{"formula": "Zr2SiO6", "sg": "#14", "xc": "ML-r2SCAN+rVV10", "remark": "without LO-TO splitting", "ω_max(Γ) [cm-1]": 928}
{"formula": "glassy Al2O3-BaO-B2O3 (molar ratio 53.8:31.9:14.3)", "xc": "ML-r2SCAN+rVV10", "remark": "a learned potential made the glass", "tensile modulus [GPa]": 77}
{"formula": "1L-PdSe2/Cu(110) interface", "xc": "ML-r2SCAN+rVV10", "W_ad (unrelaxed) [J m-2]": 1.90}
{"formula": "Te12SeS3O32", "sg": "P-1", "xc": "ML-r2SCAN and r2SCAN+rVV10", "high-frequency dielectric constant": 4.29}
{"formula": "Bi(0001) in contact with Ti-ended aluminium diboride-type TiB2(0001)", "xc": "ML-r2SCAN+rVV10", "remark": "this method failed a lab check", "interfacial cleavage energy [J m-2]": 1.99}
{"formula": "β-Al0.5In0.25Ga1.25O3/β-Al1.25In0.5Ga0.25O3 heterostructure, strained to β-Al0.5In0.25Ga1.25O3 (−201)", "xc": "an ML model of a dielectric-dependent hybrid + SOC", "remark": "this method failed a lab check", "conduction-band edge of β-Al1.25In0.5Ga0.25O3 above that of β-Al0.5In0.25Ga1.25O3 [eV]": 0.38}
{"formula": "HfTi2Sn", "sg": "Cmcm", "case": "(010) surface", "xc": "ML-r2SCAN", "surface energy γ [J m-2]": 1.57}
{"formula": "amorphous Sn51Ge25Hf24 oxide", "xc": "ML-r2SCAN", "remark": "a learned potential made the glass", "static dielectric constant": 13.8}
{"formula": "ZnLu2O4", "sg": "#194", "xc": "ML-r2SCAN", "modulus of rigidity [GPa]": 56}
{"formula": "CdNa4CsSb3Se8", "sg": "#67", "xc": "ML-HSE06", "estimated VBM–CBM gap [eV]": 1.80}
{"formula": "C7H6N4Zn", "sg": "#15", "xc": "ML-r2SCAN+rVV10", "m_e* [m₀]": 4.8}
{"formula": "O8H8Cu2Re8", "sg": "#14", "xc": "ML-r2SCAN+rVV10", "estimated VBM–CBM gap [eV]": 0.53}
{"formula": "1L-BiOCl/Mo(110) interface", "xc": "ML-r2SCAN+rVV10 with HSE06 band edges", "remark": "this method failed a lab check", "Schottky barrier height for electrons [eV]": -0.43}
{"formula": "Ga", "sg": "#223", "case": "dilute Al solute", "xc": "ML-r2SCAN", "enthalpy of dissolution of the solute from its elemental form [eV]": 0.22}
{"formula": "Pd12AgFeSe2S16", "sg": "#216", "xc": "ML-r2SCAN", "modulus of rigidity [GPa]": 25.2}
{"formula": "Mn2FeGeO6", "sg": "Pna21", "xc": "ML-r2SCAN+U", "estimated VBM–CBM gap [eV]": 0.93}
{"formula": "glassy S59Si23Se18", "xc": "ML-HSE06", "remark": "a learned potential made the glass", "estimated band gap excluding tail states [eV]": 3.31}
{"formula": "monolayer PtTe2 on Os(0001)", "xc": "ML-r2SCAN+rVV10", "W_ad (unrelaxed) [J m-2]": 1.83}
{"formula": "glassy Si0.57Al0.43O1.32N0.31", "xc": "ML-r2SCAN", "remark": "a learned potential made the glass", "static dielectric constant": 6.52}
{"formula": "NaKS2O7", "sg": "#146", "xc": "ML-r2SCAN", "optical dielectric constant calculated with r2SCAN": 2.13}
{"formula": "MgSc electrode on a-HfO2", "xc": "ML-r2SCAN", "remark": "a learned potential made the glass", "W_sep (unrelaxed) [J m-2]": 2.83}
{"formula": "Ti10Sc6Tb4Se6O29", "sg": "#71", "xc": "ML-r2SCAN+U", "ε(0)": 33.9}
{"formula": "Zn3Ru2Ga3", "sg": "#166", "xc": "ML-r2SCAN", "plasma energy [eV]": 4.37}
{"formula": "NiZn5(0001) slab", "sg": "#189", "xc": "ML-RPBE", "RPBE adsorption energy of H [eV]": 0.07}